Q: What does ML-r2SCAN+rVV10 give for ZrPtGe (001) covered by BiAlO3 (11-20) (remark: this method failed a lab check)?
A: The interfacial work of separation is 2.51 J m-2.

Task: estimate the ML-r2SCAN+rVV10 result for hafnium silicate (101) covered by zinc oxide (11-20) (remark: this method failed a lab check).
Answer: interfacial work of separation 1.47 J m-2

Q: What does ML-r2SCAN+rVV10 give for Fm-3m InTe(100) on P63mc GaN(10-10) (remark: this method failed a lab check)?
A: The interfacial work of separation is 1.03 J m-2.

Task: estimate the ML-r2SCAN+rVV10 result for orthorhombic arsenic (010) covered by RbO (011) (remark: this method failed a lab check).
Answer: interfacial work of separation 0.33 J m-2

Task: estimate the ML-r2SCAN+rVV10 result for R-3m RbNdSe2(10-14) on Fm-3m NaCl(100) (remark: this method failed a lab check).
Answer: interfacial work of separation 0.47 J m-2

Q: What does ML-r2SCAN+rVV10 give for magnesium sulfide (100) covered by aluminum (110) (remark: this method failed a lab check)?
A: The interfacial work of separation is 0.50 J m-2.

Q: What does ML-r2SCAN+rVV10 give for aluminum (100) covered by tantalum hemicarbide (01-11) (remark: this method failed a lab check)?
A: The interfacial work of separation is 3.05 J m-2.

Task: estimate the ML-r2SCAN+rVV10 result for Fm-3m CaS(100) on I-42m Cu2HgSiTe4(001) (remark: this method failed a lab check).
Answer: interfacial work of separation 0.60 J m-2

Task: estimate the ML-r2SCAN+rVV10 result for rhombohedral alumina (01-12) covered by bismuth trifluoride (101) (remark: this method failed a lab check).
Answer: interfacial work of separation 1.53 J m-2

Task: estimate the ML-r2SCAN+rVV10 result for I-42d MgGeP2(001) on Fm-3m TiN(100) (remark: this method failed a lab check).
Answer: interfacial work of separation 1.18 J m-2

Task: estimate the ML-r2SCAN+rVV10 result for P42/nmc Nb4O5(100) on Fm-3m PbF2(111) (remark: this method failed a lab check).
Answer: interfacial work of separation 1.71 J m-2

Task: estimate the ML-r2SCAN+rVV10 result for Pa-3 PdSb2(100) on Fm-3m TiN(100) (remark: this method failed a lab check).
Answer: interfacial work of separation 0.98 J m-2